Machine-learning estimates, not calculations

## rutile SnO2, interstitial Co next to interstitial Cr
ML-predicted HSE06 results
reaction energy gain for Co_i(+2) + Cr_i(+2) → Co_i–Cr_i(+4): -1.13 eV